Machine-learning estimates, not calculations

Si-terminated Mo₃Si(110)–Bi(0001) interface by estimated r2SCAN+rVV10 (remark: this method has passed no lab check, and failed one on pairs that react) -> interfacial cleavage energy 1 J/m²
P4/mmm FePt(001) on P63/mmc NiSb(10-11) by estimated r2SCAN+rVV10 -> work of separation (WoS) 3.5 J/m²
hexagonal Co(10-10)/tetragonal Ca₄Sb₂O(001) by estimated r2SCAN+rVV10 (remark: this method failed a lab check: work of separation) -> work of separation (WoS) 1.5 J/m²
C2/c Ta6S(10-1) on Pnma NaMgF3(001) by estimated r2SCAN+rVV10 (remark: this method failed a lab check: work of separation) -> work of separation (WoS) 1 J/m²
Pm-3m YPt3(100) on Fm-3m RbF(100) by estimated r2SCAN+rVV10 (remark: this method failed a lab check: work of separation) -> work of separation (WoS) 1 J/m²
hexagonal Sr(0001)/orthorhombic PdGe(101) by estimated r2SCAN+rVV10 -> work of separation (WoS) 2.2 J/m²
P4/nmm PrOCl(001) on P42/nmc ZrO2(100) by estimated r2SCAN+rVV10 -> work of separation (WoS) 0.4 J/m²
NaCl-type ThP(100)/CsCl-type PrMg(100) by estimated r2SCAN+rVV10 -> work of separation (WoS) 1.5 J/m²
TiSi₂(010) (Cmcm)/cubic VH₂(111) by estimated r2SCAN+rVV10 -> work of separation (WoS) 2.8 J/m²
cubic GaSb(110)/tetragonal FeGa₃(101) by estimated r2SCAN+rVV10 -> work of separation (WoS) 1.7 J/m²
tetragonal MoO₂(100)/cubic YP(100) by estimated r2SCAN+rVV10 -> work of separation (WoS) 1 J/m²
tetragonal Y₂BiO₂(001)/orthorhombic V₃B₄(001) by estimated r2SCAN+rVV10 -> work of separation (WoS) 2.6 J/m²
Pm-3m NdZn(110) on P42/nmc HfO2(001) by estimated r2SCAN+rVV10 (remark: this method failed a lab check: work of separation) -> work of separation (WoS) 1.7 J/m²
Fm-3m LaMg3(100) on I4/mmm Ca2ZnN2(001) by estimated r2SCAN+rVV10 (remark: this method failed a lab check: work of separation) -> work of separation (WoS) 1.8 J/m²
hexagonal NbSi₂(0001)/hexagonal TiB₂(0001) by estimated r2SCAN+rVV10 -> work of separation (WoS) 5.3 J/m²
CoO-terminated PtCoO₂(01−11)–Cu(001) interface by estimated r2SCAN+rVV10 (remark: this method has passed no lab check, and failed one on pairs that react) -> interfacial cleavage energy 2.3 J/m²